Machine-learning estimates, not calculations

crystal; method; remark; work of separation [J m⁻²]
I-42d CuInSe2(101) on I41/amd HfSiO4(100); ML-predicted r²SCAN+rVV10; -; 0.37
orthorhombic Ag2SO4(001) grown on layered LiNbO2(0001); ML-predicted r²SCAN+rVV10; -; 1.08
6H SiC(10-10) grown on trigonal HfS2(0001); ML-predicted r²SCAN+rVV10; -; 0.64
monoclinic Ni3Sn4(100) grown on tetragonal CaMoO4(101); ML-predicted r²SCAN+rVV10; this method failed a lab check: work of separation; 1.05
tetragonal ZnP2(001) grown on cubic Cu3NbSe4(100); ML-predicted r²SCAN+rVV10; -; 0.67
C49 ZrSi2(010) grown on cubic MgPd(110); ML-predicted r²SCAN+rVV10; -; 2.97
tetragonal InBi(001) grown on orthorhombic Ca2Si(001); ML-predicted r²SCAN+rVV10; this method failed a lab check: work of separation; 0.94
orthorhombic Ni2Si(101) grown on rhombohedral KSmS2(0001); ML-predicted r²SCAN+rVV10; this method failed a lab check: work of separation; 0.42
L12 Ni3Si(110) grown on cubic TiIr3(110); ML-predicted r²SCAN+rVV10; -; 5.45
Pm-3m TmIn3(110) on P42/mnm ZnSb2O6(100); ML-predicted r²SCAN+rVV10; this method failed a lab check: work of separation; 2.93
rhombohedral RbHoSe2(10-14) grown on hexagonal Na3Sb(0001); ML-predicted r²SCAN+rVV10; -; 0.5
tetragonal Fe2B(101) grown on cubic NaF(100); ML-predicted r²SCAN+rVV10; this method failed a lab check: work of separation; 0.62